Formula; Symmetry; Theory; Estimated band gap Eg [eV]
Sc3Be2ZnO; P3m1; ML-r²SCAN; 0.0